Q: What does ML-DFT (r2SCAN) give for RuTl₂Sr₃O₇ in P2₁2₁2₁?
A: The shear modulus of elasticity is 37 GPa.

Task: estimate the ML model of a dielectric-dependent hybrid with spin–orbit coupling result for BaTiO₃/BaₓSr₁₋ₓZrO₃ (x = 0.5), (001) orientation, at the in-plane lattice constant of KTaO₃ (remark: this method failed a lab check).
Answer: valence band lineup (first layer measured from the second layer) 0.7 eV

Task: estimate the ML-DFT (r2SCAN) result for the neutral Va_Ta defect in Co₃Ta₃N in Fd-3m (Ta-rich limit).
Answer: energy of formation 2.7 eV

Task: estimate the ML-hybrid DFT (HSE06) result for MnAl31Bi16P16 in C2.
Answer: predicted electronic band gap 0.1 eV

Q: What does ML-DFT (r2SCAN) give for the neutral Va_S defect in dialuminum trisulfide in Pcca (S-rich limit)?
A: The energy of formation is 3.3 eV.

Task: estimate the ML-r2SCAN+rVV10 result for SiBI₇ (01-12) in R3 (from the bulk band edges).
Answer: ionisation energy 6.4 eV

Q: What does ML-DFT (r2SCAN) give for Al₆RhMg₂ in P-3m1?
A: The plasma frequency is 5.0 eV.

Task: estimate the ML-r2SCAN+rVV10 with HSE06 band edges result for a film of Fe(110) on β-YF3-type YF₃(001).
Answer: electron injection barrier 3.9 eV